Rough figures, taken from calculations and perturbed at random

Calculations on Ge on Y's site next to a vacancy of Y in cubic Y2O3 (Ia-3) with approximate hybrid DFT (HSE06) (remark: the host may rearrange around Ge_Y–v_Y(0)) yield a binding energy of the complex (> 0 is attractive) for neutral pair from neutral constituents of 3.98 eV. With approximate hybrid DFT (HSE06), we obtain for Li_{i}–B_{Si} in diamond cubic Si (Fd-3m) a binding energy of the complex (> 0 is attractive) for (B_{Si}–Li_{i})⁰ formed from B_{Si}⁻ + Li_{i}⁺ of 0.52 eV. Calculations on Si_{Al}–Hf_{Al} in wurtzite AlN (P63mc) with approximate hybrid DFT (HSE06) (remark: the host may rearrange around Hf_Al–Si_Al(-2)) yield a binding energy of the complex (> 0 is attractive) for Fermi level at the conduction band minimum of 1.37 eV. Calculations on Si_{B}–Be_{B} in h-BN (P63/mmc) with approximate hybrid DFT (HSE06) yield a binding energy of the complex (> 0 is attractive) for (Be_{B}–Si_{B})⁰ formed from Be_{B}⁻ + Si_{B}⁺ of 0.93 eV. With approximate hybrid DFT (HSE06), we obtain for B on C's site next to B on C's site in 4H-SiC (P63mc) a binding energy of the complex (> 0 is attractive) for Fermi level in the middle of the gap of -0.61 eV. With approximate hybrid DFT (HSE06), we obtain for H_{i}–Ga_{Zn} in monoclinic InGaZnO4 (P2/m) (alloy in an ordered configuration) a binding energy of the complex (> 0 is attractive) for Fermi level at the conduction band minimum of -0.32 eV. Calculations on Bi_{Ge}–As_{Ge} in diamond-cubic Ge (Fd-3m) with approximate hybrid DFT (HSE06) yield a binding energy of the complex (> 0 is attractive) for (As_{Ge}–Bi_{Ge})²⁺ formed from As_{Ge}⁺ + Bi_{Ge}⁺ of -0.76 eV. Calculations on H_{i}–La_{Hf} in o-HfO2 (Pca21) with approximate hybrid DFT (HSE06) (remark: the host may rearrange around La_Hf–H_i(+2); the host may rearrange around La_Hf(+1)) yield a binding energy of the complex (> 0 is attractive) for (La_{Hf}–H_{i})²⁺ formed from La_{Hf}⁺ + H_{i}⁺ of -0.34 eV. Calculations on H_{i}–V_{Si} in zinc-blende SiGe (F-43m) (alloy in an ordered configuration) with approximate hybrid DFT (HSE06) yield a binding energy of the complex (> 0 is attractive) for neutral pair from neutral constituents of 2.29 eV. With approximate hybrid DFT (HSE06), we obtain for C on N's site next to interstitial Li in wurtzite GaN (P63mc) a binding energy of the complex (> 0 is attractive) for (C_{N}–Li_{i})⁺ formed from C_{N}⁰ + Li_{i}⁺ of -0.1 eV. Calculations on Mg_{Al}–La_{Al} in alpha-Al2O3 with approximate hybrid DFT (HSE06) (remark: the host may rearrange around La_Al–Mg_Al(+1)) yield a binding energy of the complex (> 0 is attractive) for (La_{Al}–Mg_{Al})⁺ formed from La_{Al}⁺ + Mg_{Al}⁰ of 0.74 eV. With approximate hybrid DFT (HSE06), we obtain for Zn_{In}–Mo_{In} in bixbyite In2O3 (Ia-3) a binding energy of the complex (> 0 is attractive) for neutral pair from neutral constituents of 2.65 eV.